crystal	method	remark	hole barrier from the first layer into the second [eV]
interface of In0.1875Ga0.8125As0.3125Sb0.6875 with In0.5Al0.25Ga0.25As0.3125P0.6875, pseudomorphic on InAs(001)	ML-HSE06+SOC	this method failed a lab check	0.59
interface of AlGaAs (Al fraction 0.9375) with GeSn (Sn fraction 0.09375), pseudomorphic on GaAs(001)	ML-HSE06+SOC	this method failed a lab check	-1.39
In0.3125Al0.6875P0.875Sb0.125/GaAs0.4375P0.5625 on AlAs(110)	ML-HSE06+SOC	this method failed a lab check	-0.27
interface of AlSb with InAlAs (In fraction 0.0625), pseudomorphic on InAs(001)	ML-HSE06+SOC	this method failed a lab check	0.44
interface of SiGe (Ge fraction 0.8125) with SiGe (Ge fraction 0.53125), pseudomorphic on Si(001)	ML-HSE06+SOC	this method failed a lab check	0.30
interface of InAlP (In fraction 0.3125) with SiGe (Ge fraction 0.96875), pseudomorphic on Ge(110)	ML-HSE06+SOC	this method failed a lab check	-1.43
Ge/Hg0.0625Zn0.9375S0.5625Te0.4375 on GaAs(001)	ML-HSE06+SOC	this method failed a lab check	0.97
GaAs0.4375P0.5625/AlAs0.625Sb0.375 on GaAs(001)	ML-HSE06+SOC	this method failed a lab check	-0.29
interface of Al0.0625Ga0.9375P0.6875Sb0.3125 with In0.125Al0.3125Ga0.5625As, pseudomorphic on Al0.375Ga0.625As(001)	ML-HSE06+SOC	this method failed a lab check	0.27
InAs/In0.8125Ga0.1875P on InAs(001)	ML-HSE06+SOC	this method failed a lab check	0.16
interface of In0.375Al0.625As0.8125Sb0.1875 with In0.875Ga0.125As0.5P0.5, pseudomorphic on InAs0.1875P0.8125(001)	ML-HSE06+SOC	this method failed a lab check	0.12
interface of Hg0.125Cd0.125Mg0.75Te with CdMgTe (Cd fraction 0.0625), pseudomorphic on Zn0.1875Cd0.8125Te(001)	ML-HSE06+SOC	this method failed a lab check	0.22